Machine-learning estimates, not calculations

* α-Al2O3, Ni_Al-Sc_Al pair: ML-estimated HSE06 (remark: shallow levels aren't counted) transition level below conduction band (+1/0) 7 eV
* HfO2 (Pca21), Ca on Hf's site next to W on Hf's site: ML-HSE06 (remark: shallow levels aren't counted) transition level below conduction band (-2/-3) 0.95 eV